A fitted model's guesses for real and hypothetical materials (not calculations).

According to ML-HSE06, a Si_{Ga} center in Na6Ga2As3P [R3m, No. 160] (remark: further charges may be stable) has a (0/-) defect level above the top of the valence band of 1.29 eV.